Estimates for ideal, clean interfaces

hexagonal NbAu$_{2}$(10$\bar{1}$1) on an orthorhombic SrHfO$_{3}$(001) substrate | ML-estimated r2SCAN+rVV10 (remark: this method failed a lab check: work of separation) | work of separation (WoS) 1.55 J/m^2
Im-3m Fe(110) on Cmcm CaTi2O4(001) | ML-estimated r2SCAN+rVV10 | work of separation (WoS) 2.76 J/m^2
zinc-blende BeTe(100) on a monoclinic ZrSe$_{3}$(001) substrate | ML-estimated r2SCAN+rVV10 | work of separation (WoS) 0.41 J/m^2
orthorhombic HfSi(001) on an orthorhombic Pt$_{3}$Ge$_{2}$(100) substrate | ML-estimated r2SCAN+rVV10 | work of separation (WoS) 3.71 J/m^2
P42/mnm TaO2(100) on F-43m GaP(110) | ML-estimated r2SCAN+rVV10 (remark: this method failed a lab check: work of separation) | work of separation (WoS) 0.33 J/m^2
cubic ScSe(100) on an orthorhombic InI(010) substrate | ML-estimated r2SCAN+rVV10 (remark: this method failed a lab check: work of separation) | work of separation (WoS) 0.39 J/m^2
tetragonal ZrH$_{2}$(112) on a tetragonal Nb$_{3}$Si$_{2}$(100) substrate | ML-estimated r2SCAN+rVV10 | work of separation (WoS) 2.93 J/m^2
P-6m2 MoC(10-10) on Fm-3m LiF(100) | ML-estimated r2SCAN+rVV10 (remark: this method failed a lab check: work of separation) | work of separation (WoS) 0.43 J/m^2
orthorhombic PtSi(011) on a cubic RbI(110) substrate | ML-estimated r2SCAN+rVV10 (remark: this method failed a lab check: work of separation) | work of separation (WoS) 0.45 J/m^2
Pnnm Zr2Se(110) on Pnma Ni2Si(001) | ML-estimated r2SCAN+rVV10 | work of separation (WoS) 3.9 J/m^2
P-3m1 Ag2F(01-11) on Pmmn Ag3Sn(100) | ML-estimated r2SCAN+rVV10 | work of separation (WoS) 1.31 J/m^2
CrB-type NiB(010) on a hexagonal Ti$_{2}$GaC(0001) substrate | ML-estimated r2SCAN+rVV10 | work of separation (WoS) 4.67 J/m^2
Ir(111)/Co-terminated CoSi(111) (FeSi structure) stack | ML-estimated r2SCAN+rVV10 (remark: this method has passed no lab check, and failed one on pairs that react) | interfacial cleavage energy 4.02 J/m^2
Cmcm HfSi2(021) on Fm-3m Al(111) | ML-estimated r2SCAN+rVV10 | work of separation (WoS) 2 J/m^2
Pm-3m NdCd(110) on P42/mnm TiO2(101) | ML-estimated r2SCAN+rVV10 (remark: this method failed a lab check: work of separation) | work of separation (WoS) 1.84 J/m^2
Ccce AuSn4(010) on Pnnm Pd2B(010) | ML-estimated r2SCAN+rVV10 | work of separation (WoS) 1.85 J/m^2